Compound, Symmetry, Theory, Product of resistivity and electron mean free path along the most favourable axis [×10⁻¹⁶ Ω m²]
TiRuGa, No. 107, ML-r2SCAN, 17.6
FePd2Ru2, No. 12, ML-r2SCAN, 9.4
YPt2Au3, No. 12, ML-r2SCAN, 16.2
SrHgIrSi2, No. 119, ML-r2SCAN, 12.6
Bi6Sc3RuIr18, P1, ML-r2SCAN, 20.4
Mg4Pd3In, No. 69, ML-r2SCAN, 10.7
In2Pd4Ga3, No. 12, ML-r2SCAN, 11.3
Sr2PdGa3, P-6m2, ML-r2SCAN, 12.5
PrFeSn2, Cmcm, ML-r2SCAN, 27.6
Ca2Al2In, P4/mbm, ML-r2SCAN, 15.4
MnTa5, No. 65, ML-r2SCAN, 5.44
TiRu2Be2, No. 139, ML-r2SCAN, 15.2
CoAg3Al6, No. 2, ML-r2SCAN, 15.6
Ba6Zn12Ge3Ir2Au13, P-4m2, ML-r2SCAN, 15.9
SrCoGa, No. 12, ML-r2SCAN, 15.1
Ag4SbSe4, C2/m, ML-r2SCAN+rVV10, 20.6
Fe2NiCu, No. 139, ML-r2SCAN, 7.7
Al8Zr, No. 139, ML-r2SCAN, 9.8
Sc6C2PS3, No. 12, ML-r2SCAN, 24.5
Ni3Pd4Co, No. 12, ML-r2SCAN, 7.5
La4GeNb2, Cmcm, ML-r2SCAN+rVV10, 18.3
LaY9Mg2, No. 123, ML-r2SCAN, 27.8
Y5Ga2Ni4Sn3Ge4, P4/mmm, ML-r2SCAN, 18.5
CaCuBi2, No. 63, ML-r2SCAN+rVV10, 12.5
PbCuTe2Se4, No. 121, ML-r2SCAN+rVV10, 23.2
BaHfAg2Zn2, P-3m1, ML-r2SCAN, 12.9
LaPt2SnSb, P4/nmm, ML-r2SCAN, 15.3
HfGe6Cu5, No. 65, ML-r2SCAN, 11.6
Cu2NiTe2, No. 11, ML-r2SCAN, 12.8
Cs2Ir5O10, C2/m, ML-r2SCAN, 41.5
Hf6Ni2Sn, No. 71, ML-r2SCAN, 21.2
La2AlSb, No. 38, ML-r2SCAN+rVV10, 20.0